At the ML-r²SCAN level, YSe in Pnma shows an ωp of 2.51 eV.